A fitted model's guesses for materials that may not exist (not calculations)

With ML-r²SCAN, we obtain for tetragonal Dy2Al4SiMo2P3 in I-4, tetragonal a bulk modulus of 119 GPa.

With ML-r²SCAN, we obtain for tetragonal RuAsO4 in I-4, tetragonal a static dielectric constant of 8.

With ML-HSE06, we obtain for tetragonal YLu2V2Ni4O12 in I4/mmm, tetragonal an estimated band gap of 1.9 eV.

Calculations on melt-quenched amorphous La0.84Y0.16O1.5 with ML-r2SCAN+rVV10 (remark: a learned potential made the glass) yield a Young's modulus of 79 GPa.

Calculations on the (111) surface of Sc3ZrAl4 in Pmma with ML-r²SCAN yield a work function of 3.7 eV.

Calculations on monoclinic Ba6Y2Al4O15 in P2/c, monoclinic with ML-r²SCAN yield a formation energy of -3.3 eV/atom.

With ML-r2SCAN+U, we obtain for a neutral P vacancy in LiTiP2O7 in P21 (P-rich) a formation energy of 6.2 eV.

With ML-r²SCAN, we obtain for monoclinic YCuPuS6 in C2, monoclinic a mean electron effective mass of 13 m_e.

With ML-r²SCAN, we obtain for a CrSi3 electrode on HfO2, with 2 O/nm² at the interface (remark: a learned potential made the glass; this method failed a lab check) an effective work function of 4.0 eV.

Calculations on tetragonal ScGeH3CO3(001) surface in P4mm, tetragonal with ML-r²SCAN yield a surface energy of 0.2 J/m2.

With ML-PBEsol, we obtain for tetragonal Al2B(321) surface in I4/m, tetragonal a work function of 4.2 eV.

With ML-r²SCAN, we obtain for DyZn3CdGaMo in P-6 a formation energy of -0.2 eV/atom.

Calculations on amorphous Si65Sc28Ti7 oxide with an ML model of a learned potential yield a density of 2.6 g/cm³.

Calculations on a-Ag6Ga32Ge6La56 with ML-r2SCAN+rVV10 (remark: a learned potential made the glass) yield a Young's modulus of 42 GPa.

With ML-r2SCAN+rVV10, we obtain for rhombohedral Ba3Nb2S8(01-12) surface in R-3c, rhombohedral (from the bulk band edges) an ionization energy of 5.6 eV.

Calculations on monoclinic RaCr2O(NO4)2 in Cm, monoclinic with ML-r2SCAN+U yield a shear modulus of 14 GPa.

With ML-r2SCAN+rVV10 with HSE06 band edges, we obtain for ML BiOI/graphite (remark: this method failed a lab check) an electron barrier of -0.1 eV.

With an ML model of a dielectric-dependent hybrid with spin–orbit coupling, we obtain for LaAl0.25Y0.75O3/PbZrO3 on LaInO3(001) (remark: this method failed a lab check) a hole barrier from the first layer into the second of -0.8 eV.

Calculations on Al3Sc(111) on TiO2(101) (rutile structure) with ML-r2SCAN+rVV10 (remark: this method failed a lab check) yield a work of separation of 1.6 J/m².

Calculations on aluminum incorporated on the magnesium sublattice (Al_Mg) in tetragonal Mg2HgZnS4 in I-42m, tetragonal (at the allowed chemical potentials that minimize its formation energy) with ML-r2SCAN with HSE06 band edges (remark: further charges may be stable) yield a formation energy with Fermi level in mid gap of -0.3 eV.

Calculations on P4/nmm LaCuOS(001) on F-43m CdTe(110) with ML-r2SCAN+rVV10 with HSE06 band edges yield a valence offset (film less substrate) of 0.4 eV.

With ML-r²SCAN, we obtain for monoclinic Y12ZnSi7Pd4(12-1) surface in Pm, monoclinic a surface energy of 1.2 J/m2.

Calculations on stannite Cu2CdGeTe4 (001) on cubic FeSi (100) with ML-r2SCAN+rVV10 with HSE06 band edges yield a valence offset (film less substrate) of 0.4 eV.

Calculations on Mn on Al's site in NaAlO2 in R-3m with ML-HSE06 (remark: further charges may be stable) yield a transition level above valence band (+1/0) of 2.5 eV.

With ML-r2SCAN+rVV10 with HSE06 band edges, we obtain for monoclinic Sr2B2O5 (001) on cubic KHgF3 (100) a valence offset (film less substrate) of 0.1 eV.

With ML-r2SCAN+rVV10 with HSE06 band edges, we obtain for orthorhombic SrBi2Ta2O9 (100) contacted by orthorhombic YGe (111) (remark: this method failed a lab check) an electron barrier of 0.6 eV.

With ML-r2SCAN with HSE06's shift, we obtain for (ZrO2)0.746(HfO2)0.173(Al2O3)0.081 glass (remark: a learned potential made the glass; this method failed a lab check) an estimated Tauc gap of 5.2 eV.

Calculations on monoclinic Ag2GeSeS2(13-1) surface in Cc, monoclinic (from the bulk band edges) with ML-r²SCAN yield an ionization energy of 5.7 eV.

With ML-r²SCAN, we obtain for a neutral missing oxygen atom (V_O) in monoclinic KPrCuO3 in C2/m, monoclinic (μ_O at the O-rich limit) a formation energy of 2.8 eV.

Calculations on tetragonal BaNd2MnO5(101) surface in I4/mcm, tetragonal with an ML model of the study of adsorption in HSE06+D4 (starting from r2SCAN's structures) yield an adsorption energy of OH by HSE06+D4 of -0.8 eV.

Calculations on ML Bi2Se3/Zr (0001) with ML-r2SCAN+rVV10 with HSE06 band edges (remark: this method failed a lab check) yield an electron barrier of -0.5 eV.

With ML-r2SCAN with HSE06 band edges, we obtain for oxygen incorporated on the phosphorus sublattice (O_P) in monoclinic Au3SnP7 in P21/m, monoclinic (remark: further charges may be stable) a transition level above valence band (+1/0) of 0.3 eV.